{"formula": "rhombohedral TiTa3Fe8", "sg": "No. 160", "xc": "ML-r2SCAN meta-GGA", "unscreened plasma frequency [eV]": 3.29}